Machine-learning estimates, not calculations

ML-HSE gives the (Sn<sub>C</sub>–O<sub>i</sub>) defect complex in 4H-SiC a pairing energy (positive = bound) for Fermi energy at the conduction band edge of 0.45 eV.

ML-estimated HSE gives the (F<sub>O</sub>–Nb<sub>Hf</sub>) defect complex in monoclinic HfO<sub>2</sub> (P2<sub>1</sub>/c) a pairing energy (positive = bound) for Fermi energy at the conduction band edge of 0.27 eV.

ML-predicted HSE predicts that the (As<sub>Al</sub>–Be<sub>Al</sub>) defect complex in theta-Al<sub>2</sub>O<sub>3</sub> (C2/m) (remark: shallow levels aren't counted) has an E(+/2+) - E<sub>VBM</sub> of 0.04 eV.